Surrogate-model predictions

A complex of Re in place of one Si atom and Zr at a Si site in beta-Si3N4 was studied in estimated HSE06 (remark: shallow levels aren't counted), where its +1/0 ionization level above the VBM equals 2.73 eV.